Estimated by a model fitted to DFT

P42/mnm IrO2(110) on Pnnm PtGe2(110) | ML-estimated r²SCAN+rVV10 | W_sep: 1.84 J m⁻²